IrSn3Cu12Ga6 (R-3m) / ML-r²SCAN / Im ε_inter at ħω = 5 eV: 7.20